ML estimates for real and hypothetical materials.

cubic MnCo$_{7}$ (Fm$\bar{3}$m) | ML-r2SCAN, quasi-harmonic to first order | average linear CTE at 300 K (r2SCAN): 10.8 ppm/°C
Cu(001) on Mg2SiO4(100) (olivine structure) | ML-r2SCAN+rVV10 (remark: this method failed a lab check) | interfacial work of separation: 0.97 J/m^2
(20$\bar{1}$)-oriented monoclinic Y$_{5}$MgSe$_{6}$ surface (C2/m) | ML-r2SCAN | workfunction: 2.83 eV
orthorhombic Ca$_{4}$Hf$_{3}$Ti$_{3}$O$_{16}$ (Pbam), interstitial Ca, at the allowed chemical potentials that minimize its formation energy | ML-r2SCAN with HSE06 band edges (remark: further charges may be stable) | defect formation energy E^f for a mid-gap Fermi level: -0.15 eV